Estimates, from a fitted model

ML-estimated average atomic volume [Å³]
P21/c KV2AlO7 is 14.00
Hf3Zr2C2N3 is 12.19
Na2TiMoO5 is 11.58
MnS2Br2F4 is 21.3
Hg4SbClF10 is 15.97
Rb4H2BS3 is 26.2
Cd0.31Sr0.38Ag0.31As0.02F1.98 is 14.65
AgBCl6 is 25.3
Zn0.8Hg0.2S is 20.8
Na2Cd2Te3O12 is 12.63
SmTlP2S6 is 23.4
Sb5Au is 27.6
Si3(NdO3)4 is 12.87
P-1 AuClMoO3 is 16.75
NaIn13 is 26.6
Na6Ti2S6O is 22.3